Estimates for ideal, clean interfaces

Cmcm ScGe2(021) on Fddd Ag2SO4(011) by ML-estimated r2SCAN+rVV10 (remark: this method failed a lab check: work of separation) -> work of separation 1.38 J m⁻²